These calculated values have been blurred a little, so none is exact.

In the approximate r²SCAN description of the Nb-vacancy pair (Nb(Sn)–Va(O)) in rutile tin dioxide, the lowest obtained energy ΔE_min at 3.81 Å defect spacing and charge +3, measured from the closest-pair configuration is about 0.2 eV.
For the As-Li pair (As(N)–Li(Ga)) in hexagonal gallium nitride (remark: As_N–Li_Ga can rearrange into a lower defect), the approximate r²SCAN lowest obtained energy ΔE_min at 3.74 Å defect spacing and charge -2, measured from the closest-pair configuration is 0.5 eV.
Next is the Cl-Ga pair (Cl(O)–Ga(Al)) in α-aluminum oxide, where approximate r²SCAN puts the lowest obtained energy ΔE_min at 3.43 Å defect spacing and charge +1, measured from the closest-pair configuration at 0.0 eV.
We report the approximate r²SCAN lowest obtained energy ΔE_min at 3.87 Å defect spacing and charge -2, measured from the closest-pair configuration for N on O's site next to Y on Ti's site in anatase TiO2 (I41/amd) as about -0.54 eV.
Modelling the F-N pair (F(O)–N(O)) in zircon (ZrSiO4) with approximate r²SCAN, one finds that the lowest obtained energy ΔE_min at 4.92 Å defect spacing and charge 0, measured from the closest-pair configuration is about 0.43 eV.
Density functional theory with approximate r²SCAN puts the lowest obtained energy ΔE_min at 4.5 Å defect spacing and charge -1, measured from the closest-pair configuration for the Ca-In pair (Ca(Ga)–In(Ga)) in wurtzite gallium nitride at 0.02 eV.
In this work, the lowest obtained energy ΔE_min at 3.35 Å defect spacing and charge +1, measured from the closest-pair configuration for Al on Ge's site next to a vacancy of O in rutile GeO2 (P42/mnm) at the approximate r²SCAN level is 0.41 eV.
Applied to the Al-Sb pair (Al(Ge)–Sb(Ge)) in germanium-I, approximate r²SCAN gives the lowest obtained energy ΔE_min at 4.01 Å defect spacing and charge 0, measured from the closest-pair configuration as about 0.10 eV.
We consider Li on Zn's site next to a vacancy of Zn in InGaZnO4 (P2/m, an ordered alloy), for which the approximate r²SCAN lowest obtained energy ΔE_min at 4.61 Å defect spacing and charge -3, measured from the closest-pair configuration is about -0.08 eV.
Evaluating the lowest obtained energy ΔE_min at 3.92 Å defect spacing and charge -2, measured from the closest-pair configuration for the vacancy-vacancy pair (Va(Hf)–Va(O)) in monoclinic hafnia with approximate r²SCAN gives about 1.8 eV.
Entry for the F-N pair (F(O)–N(O)) in rutile germania (P4_2/mnm): approximate r²SCAN lowest obtained energy ΔE_min at 4.41 Å defect spacing and charge 0, measured from the closest-pair configuration = 0.4 eV.
Density functional theory with approximate r²SCAN puts the lowest obtained energy ΔE_min at 3.56 Å defect spacing and charge -2, measured from the closest-pair configuration for Be on C's site next to Sn on C's site in C (Fd-3m) at -1.33 eV.
Approximate r²SCAN predicts the lowest obtained energy ΔE_min at 3.85 Å defect spacing and charge +2, measured from the closest-pair configuration for P on Si's site next to Sb on Si's site in diamond cubic Si (Fd-3m) to be about -0.28 eV.
Applied to Ti on Hf's site next to a vacancy of O in monoclinic HfO2 (P21/c), approximate r²SCAN gives the lowest obtained energy ΔE_min at 4.77 Å defect spacing and charge +2, measured from the closest-pair configuration as about 0.31 eV.
For the Mg-vacancy pair (Mg(Al)–Va(O)) in alpha-aluminum oxide (R-3c), we find the approximate r²SCAN lowest obtained energy ΔE_min at 3.43 Å defect spacing and charge +1, measured from the closest-pair configuration to be about 0.23 eV.
In approximate r²SCAN, the lowest obtained energy ΔE_min at 4.41 Å defect spacing and charge +1, measured from the closest-pair configuration associated with the Ga-vacancy pair (Ga(Ge)–Va(O)) in rutile germania is 0.6 eV.
Approximate r²SCAN predicts the lowest obtained energy ΔE_min at 4.52 Å defect spacing and charge +3, measured from the closest-pair configuration for the Sb-Te pair (Sb(Si)–Te(Si)) in c-silicon to be -0.7 eV.
